Machine-learning estimates, not calculations

{"compound": "SiC", "space_group": "P63mc", "system": "interstitially diffusing Ca carrying total charge +2, 4H", "method": "ML-predicted HSE06", "long-range migration barrier [eV]": 2.37}
{"compound": "WC-type TaN", "system": "Sc on N moving with a neighbouring V_N", "method": "ML-estimated r2SCAN", "diffusion barrier [eV]": 5.01}
{"compound": "SiO2", "system": "H(i) with charge +1, α-quartz", "method": "ML-predicted HSE06", "diffusion barrier [eV]": 0.42}
{"compound": "hexagonal La2O3", "system": "+1 state of I_int", "method": "surrogate HSE06", "kinetic barrier to long-range diffusion [eV]": 0.92}
{"compound": "ZnSe", "space_group": "F-43m", "system": "Mo migration by the interstitial mechanism, zinc-blende, charge 0", "method": "estimated r2SCAN", "migration barrier [eV]": 0.91}
{"compound": "zinc-blende ZnS", "system": "Ag_int^+2", "method": "ML-r2SCAN", "hopping barrier for long-range diffusion [eV]": 0.39}
{"compound": "Ge", "space_group": "Fd-3m", "system": "Cd migration by the interstitial mechanism, diamond-cubic, charge +2", "method": "ML-HSE06", "migration barrier [eV]": 0.47}
{"compound": "Cu2O", "system": "Ga_int, q = +3, cuprite", "method": "ML-estimated r2SCAN", "hopping barrier for long-range diffusion [eV]": 0.58}
{"compound": "polar orthorhombic HfO2", "system": "+2 state of Fe in interstitial configuration", "method": "estimated r2SCAN", "migration energy [eV]": 2.82}
{"compound": "InGaAs2", "system": "Sn interstitial carrying total charge +1, ordered zinc-blende", "method": "ML-estimated r2SCAN", "migration barrier [eV]": 0.73}
{"compound": "ZnTe", "space_group": "F-43m", "system": "H migration by the interstitial mechanism, zinc-blende, charge +1", "method": "ML-estimated r2SCAN", "energy barrier for diffusion (excluding formation) [eV]": 0.5}
{"compound": "diamond", "system": "As_C bound to a nearest-neighbour C vacancy in the 0 charge state", "method": "surrogate HSE06", "migration barrier [eV]": 8.54}
{"compound": "Y3Al5O12", "space_group": "Ia-3d", "system": "Zr migration by the interstitial mechanism, garnet, charge +4", "method": "estimated r2SCAN", "rate-limiting migration barrier [eV]": 1.73}
{"compound": "GaN", "space_group": "P63mc", "system": "bromine migration by the vacancy mechanism, wurtzite, on N's site, paired with a vacancy of N, charge +1", "method": "estimated HSE06", "kinetic barrier to long-range diffusion [eV]": 4.47}
{"compound": "CaF2", "space_group": "Fm-3m", "system": "S on interstitial sites in the +2 charge state, fluorite-type", "method": "surrogate HSE06", "migration energy [eV]": 1.36}
{"compound": "CdTe", "space_group": "F-43m", "system": "vacancy-mediated W diffusion, zinc-blende, on Cd's site, paired with a vacancy of Cd, charge -3", "method": "ML-r2SCAN", "rate-limiting migration barrier [eV]": 1.55}
{"compound": "SnO2", "space_group": "P42/mnm", "system": "Sc migration by the interstitial mechanism, rutile, charge +3", "method": "surrogate r2SCAN", "migration barrier [eV]": 0.53}
{"compound": "β-Si3N4", "system": "P_N + V_N complex carrying total charge -1", "method": "estimated r2SCAN", "migration barrier [eV]": 4.87}
{"compound": "wurtzite ZnO", "system": "diffusing C interstitials [-2]", "method": "ML-estimated HSE06", "migration barrier [eV]": 1.61}
{"compound": "Si2N2O", "space_group": "Cmc21", "system": "Fe migration by the interstitial mechanism, orthorhombic, charge +3", "method": "estimated r2SCAN", "kinetic barrier to long-range diffusion [eV]": 0.76}
{"compound": "Sc2O3", "system": "Sb interstitial carrying total charge +3, bixbyite", "method": "ML-predicted r2SCAN", "migration barrier [eV]": 1.87}
{"compound": "HfSiO4", "space_group": "I41/amd", "system": "Bi_int [+1], zircon-type", "method": "ML-predicted r2SCAN", "diffusion barrier [eV]": 0.46}
{"compound": "Si", "space_group": "Fd-3m", "system": "vacancy-mediated Pd diffusion, diamond-cubic, on Si's site, paired with a vacancy of Si, charge 0", "method": "estimated HSE06", "activation energy for migration [eV]": 1.28}
{"compound": "α-Al2O3", "system": "Ni_Al–V_Al complex in the -2 charge state", "method": "ML-estimated r2SCAN", "kinetic barrier to long-range diffusion [eV]": 2.48}